Neural-network predictions for possibly hypothetical materials.

We ran ML-r2SCAN with HSE06 band edges on Y3Si5 on ZnO(0001) (remark: this method failed a lab check) and found that its Schottky barrier height for electrons is -0.60 eV.
When the NbRh3/SiGe(100) interface is calculated with ML-r2SCAN with HSE06 band edges (remark: this method failed a lab check), the Schottky barrier height for electrons is 0.73 eV.
When Hf5Si3 on AlGaN2(000-1) is calculated with ML-r2SCAN with HSE06 band edges (remark: this method failed a lab check), the Schottky barrier height for electrons is 1.64 eV.
When the Ti5Ge3/aluminum phosphide (110) interface is calculated with ML-r2SCAN with HSE06 band edges (remark: this method failed a lab check), the Schottky barrier height for electrons is 0.54 eV.
We ran ML-r2SCAN with HSE06 band edges on the TaIr3/aluminum nitride (000-1) interface (remark: this method failed a lab check) and found that its Schottky barrier height for electrons is 2.40 eV.
When Ta2B on CdS(10-10) is calculated with ML-r2SCAN with HSE06 band edges (remark: this method failed a lab check), the Schottky barrier height for electrons is 0.09 eV.
We ran ML-r2SCAN with HSE06 band edges on the ZrGa2/silicon(100) interface, with Te segregation (remark: this method failed a lab check) and found that its Schottky barrier height for electrons is 0.23 eV.
We ran ML-r2SCAN with HSE06 band edges on the PdSn/AlGaN2(000-1) interface (remark: this method failed a lab check) and found that its Schottky barrier height for electrons is 2.64 eV.
We ran ML-r2SCAN with HSE06 band edges on Pt3Si on GaP(001) (remark: this method failed a lab check) and found that its Schottky barrier height for electrons is 1.30 eV.
We ran ML-r2SCAN with HSE06 band edges on the trinickel boride/diamond(111) interface (remark: this method failed a lab check) and found that its Schottky barrier height for electrons is 4.35 eV.
When the strontium monogermanide/β-Ga2O3(001) interface is calculated with ML-r2SCAN with HSE06 band edges (remark: this method failed a lab check), the Schottky barrier height for electrons is -0.14 eV.
We ran ML-r2SCAN with HSE06 band edges on the NbCrN/gallium nitride (10-10) interface (remark: this method failed a lab check) and found that its Schottky barrier height for electrons is 0.81 eV.